crystal, space group, method, longitudinal sound speed [km/s]
K8MgIn2, C2/m, ML-r2SCAN meta-GGA, 2.8